Estimates, from a fitted model

Table. ML-estimated volume per atom [Å³].
KCdCO3Cl (P-62m): 16.45
H$_{5}$ZnC$_{2}$SIN$_{6}$: 13.43
Li2Pt3Si: 13.68
Tl$_{2}$As$_{3}$Se$_{6}$: 27.0
BiAs$_{4}$HO$_{12}$ (P$\bar{1}$, no. 2): 12.38
Ca$_{3}$CrS$_{2}$O$_{4}$ (P2$_{1}$/c, no. 14): 15.62
Ho4Zr(SO)4: 16.98
Tm$_{2}$TeO$_{6}$: 12.68
Ag$_{2}$CuP$_{4}$O$_{12}$: 12.37
Pb2(HF2)(NbF6)F2: 13.84
Dy$_{2}$In$_{5}$Ru: 22.5
Rb$_{3}$SrTi$_{2}$B$_{5}$O$_{14}$: 13.37
RbSr$_{4}$InB$_{3}$Sb$_{7}$: 30.2
Tl2PdBr4: 34.2
K2Mn2Sb2O7F2: 14.58
K$_{7}$Te$_{4}$: 38.8
CuITe$_{3}$ (Pmna, no. 53): 31.7
AsH6C2Br3O2: 15.25
SrGd$_{2}$PtO$_{5}$: 13.82
SmGe5Co: 18.24
LaH$_{12}$S$_{2}$NO$_{12}$ (P2$_{1}$/c, no. 14): 9.92
Ga$_{9}$La$_{2}$Ru$_{5}$: 16.94
CaBe2F6: 12.36
PrH$_{7}$C$_{2}$SO$_{8}$: 10.21